Estimates from a network trained on simulations for materials that may not exist (not simulated directly)

Formula & Space group & System & Theory & Remark & Result \\
\hline
Li1 Mg2 Ni1 & Fm$\bar{3}$m, no. 225 & - & ML-DFT-r2SCAN & - & bulk modulus B$_{0}$ 57 GPa \\
ZnGeP2 & Pna21 & interstitial P & ML-r2SCAN with HSE06 band edges & further charges may be stable & (0/−) level relative to the valence band maximum 1.12 eV \\
Li4 O5 Te1 & P$\bar{1}$, no. 2 & - & ML-DFT-r2SCAN & - & effective hole mass 4.6 m_0 \\
As2 Ni1 V2 & P6$_{3}$/mmc, no. 194 & - & ML-DFT-r2SCAN & - & electron-phonon resistivity at 300 K 69 uOhm cm \\